Neural-network predictions for materials that may not exist (not calculations)

With ML-r2SCAN+rVV10, we obtain for AgAlSn2Te4 in P2/m, No. 10 a width of hyperbolic range of 0.000 eV. With ML-r²SCAN, we obtain for BaGa2SnTeRh3 in I4mm, No. 107 a width of hyperbolic range of 0.000 eV. With ML-r²SCAN, we obtain for Hf4N2SbS in P-6m2 a width of hyperbolic range of 0.000 eV. Calculations on Y2Pt3GeGa4 in P-4m2, No. 115 with ML-r²SCAN yield a width of hyperbolic range of 0.000 eV. Calculations on La3Ga4Si2 in P-6m2, No. 187 with ML-r²SCAN yield a width of hyperbolic range of 0.000 eV. Calculations on Mn5Si in P4/mmm with ML-r²SCAN yield a width of hyperbolic range of 0.000 eV. With ML-r²SCAN, we obtain for Y3La2Sn4 in C2/m, No. 12 a width of hyperbolic range of 0.000 eV. With ML-r2SCAN+U, we obtain for Co2ZrAsO8 in Cmmm, No. 65 a width of hyperbolic range of 0.041 eV. Calculations on Ce16Bi8SN7 in Cmm2, No. 35 with ML-r²SCAN yield a width of hyperbolic range of 0.000 eV. Calculations on Mg21Sc5V28AgIr7 in Pmmm, No. 47 with ML-r²SCAN yield a width of hyperbolic range of 0.000 eV. Calculations on SnPdPt in P-62m, No. 189 with ML-r²SCAN yield a width of hyperbolic range of 0.000 eV. Calculations on Hf9V2Mo3Ru8 in I4/mmm, No. 139 with ML-r²SCAN yield a width of hyperbolic range of 0.000 eV. With ML-r²SCAN, we obtain for TiMo2Au in P4mm, No. 99 a width of hyperbolic range of 0.000 eV. With ML-r²SCAN, we obtain for CaAg2Au9 in R-3m, No. 166 a width of hyperbolic range of 0.000 eV. With ML-r²SCAN, we obtain for YBe2CoCu3Sn in P4/mmm, No. 123 a width of hyperbolic range of 0.000 eV. Calculations on Ta4TiZnB2 in I4/mcm, No. 140 with ML-r²SCAN yield a width of hyperbolic range of 0.000 eV.